* Co<sub>5</sub>Pt<sub>2</sub> (C2/m, No. 12): ML-r2SCAN Poisson's ratio ν 0.33